Crystal; Method; Mass density (ρ) [g cm⁻³]
amorphous Si37Al34Sc29 oxynitride with 12% N; an ML model of a learned potential; 3.0
amorphous Mg63Si37 oxynitride with 40% N; an ML model of a learned potential; 2.9
amorphous TiO2/Al2O3-doped SiO2 (13.8 mol% TiO2 and 5.8 mol% Al2O3); an ML model of a learned potential; 2.3
amorphous Se52Sb26Si13As9; an ML model of a learned potential; 4.4
amorphous Al2O3-Sc2O3-SiO2 (36.1 mol% SiO2 and 19.7 mol% Sc2O3, balance Al2O3); an ML model of a learned potential; 3.0
amorphous Ga2O3-Al2O3-TiO2 (36.8 mol% Al2O3 and 11.3 mol% TiO2, balance Ga2O3); an ML model of a learned potential; 3.8
amorphous MgO-Al2O3-SiO2 (25 mol% Al2O3 and 13.7 mol% SiO2, balance MgO); an ML model of a learned potential; 2.8
amorphous Sr0.39Si0.38Al0.23O1.22N0.18; an ML model of a learned potential; 3.5
amorphous Se81S10Ga9; an ML model of a learned potential; 4.0
amorphous Sb66Ta21La13 oxynitride with 19% N; an ML model of a learned potential; 5.8
amorphous Te61Se21Al10As8; an ML model of a learned potential; 5.2
amorphous Al45Si31Ta17Y7 oxynitride with 20% N; an ML model of a learned potential; 4.0